A fitted model's guesses (not first-principles results).

an ML model of a dielectric-dependent hybrid with spin–orbit coupling run on CaHfO3/SrSnO3 on Ba0.5Pb0.5TiO3(001) (remark: this method failed a lab check) finished: valence-band edge of CaHfO3 above that of SrSnO3 = 0.4 eV
an ML model of a dielectric-dependent hybrid with spin–orbit coupling run on CaTiO3/La0.5Bi0.5Sc0.5In0.5O3 on KTaO3(001) (remark: this method failed a lab check) finished: valence-band edge of CaTiO3 above that of La0.5Bi0.5Sc0.5In0.5O3 = -0.7 eV
an ML model of a dielectric-dependent hybrid with spin–orbit coupling run on β-(AlxGa1−x)2O3 (x = 0.25)/β-Al1.25In0.5Ga0.25O3 heterojunction, strained to β-Al0.25Ga1.75O3 (−201) (remark: this method failed a lab check) finished: valence-band edge of β-Al0.5Ga1.5O3 above that of β-Al1.25In0.5Ga0.25O3 = -0.2 eV
an ML model of a dielectric-dependent hybrid with spin–orbit coupling run on KTaO3/SrHfxTi1−xO3 (x = 0.25) heterojunction, strained to SrTiO3 (001) (remark: this method failed a lab check) finished: valence-band edge of KTaO3 above that of SrHf0.25Ti0.75O3 = -0.2 eV
an ML model of a dielectric-dependent hybrid with spin–orbit coupling run on β-(InxGa1−x)2O3 (x = 0.125)/β-(AlxGa1−x)2O3 (x = 0.75) heterojunction, strained to β-Al1.5Ga0.5O3 (−201) (remark: this method failed a lab check) finished: valence-band edge of β-In0.25Ga1.75O3 above that of β-Al1.5Ga0.5O3 = 0.6 eV
an ML model of a dielectric-dependent hybrid with spin–orbit coupling run on LaAlxY1−xO3 (x = 0.75)/YScO3 heterojunction, strained to KTa0.25Nb0.75O3 (001) (remark: this method failed a lab check) finished: valence-band edge of LaAl0.75Y0.25O3 above that of YScO3 = 0.0 eV
an ML model of a dielectric-dependent hybrid with spin–orbit coupling run on PbTixGe1−xO3 (x = 0.25)/PbHfxTi1−xO3 (x = 0.25) heterojunction, strained to BaTiO3 (001) (remark: this method failed a lab check) finished: valence-band edge of PbTi0.25Ge0.75O3 above that of PbHf0.25Ti0.75O3 = -0.1 eV
an ML model of a dielectric-dependent hybrid with spin–orbit coupling run on NaTaO3/CaHfxGe1−xO3 (x = 0.75) heterojunction, strained to SrTi0.25Ge0.75O3 (001) (remark: this method failed a lab check) finished: valence-band edge of NaTaO3 above that of CaHf0.75Ge0.25O3 = 0.0 eV